# A fitted model's guesses for real and hypothetical materials (not first-principles results)

## manganese gallium nitride (#221)
ML-DFT (r2SCAN) results
electronic DOS at the Fermi energy: 0.451 per eV per atom

## LaBeCuGa2 (#119)
ML-DFT (r2SCAN) results
electronic DOS at the Fermi energy: 0.414 per eV per atom

## Ag2PtGa (#11)
ML-DFT (r2SCAN) results
electronic DOS at the Fermi energy: 0.279 per eV per atom

## AcHfCr3Ir2 (#143)
ML-DFT (r2SCAN) results
electronic DOS at the Fermi energy: 0.546 per eV per atom

## Zr6AuTe2 (#189)
ML-DFT (r2SCAN) results
electronic DOS at the Fermi energy: 0.462 per eV per atom

## Mn3Ni (#115)
ML-DFT (r2SCAN) results
electronic DOS at the Fermi energy: 0.637 per eV per atom

## Ni2CuGe3 (#65)
ML-DFT (r2SCAN) results
electronic DOS at the Fermi energy: 0.400 per eV per atom

## Mg2Pd2Al (#43)
ML-DFT (r2SCAN) results
electronic DOS at the Fermi energy: 0.302 per eV per atom

## CaMgP2 (#139)
ML-r²SCAN+rVV10 results
electronic DOS at the Fermi energy: 0.153 per eV per atom

## Sr8GaAg3O16 (#121)
ML-DFT (r2SCAN) results
electronic DOS at the Fermi energy: 0.333 per eV per atom

## InTiGa (I4/mmm)
ML-DFT (r2SCAN) results
electronic DOS at the Fermi energy: 0.484 per eV per atom

## IrPt2Au (#123)
ML-DFT (r2SCAN) results
electronic DOS at the Fermi energy: 0.93 per eV per atom

## Al6Cd3Ga12CuPd2 (#156)
ML-DFT (r2SCAN) results
electronic DOS at the Fermi energy: 0.272 per eV per atom

## Sr2Pt (#166)
ML-DFT (r2SCAN) results
electronic DOS at the Fermi energy: 0.306 per eV per atom

## Sc3NiRu2 (Cmmm)
ML-DFT (r2SCAN) results
electronic DOS at the Fermi energy: 0.415 per eV per atom

## Ag2Zn3Al2 (#189)
ML-DFT (r2SCAN) results
electronic DOS at the Fermi energy: 0.250 per eV per atom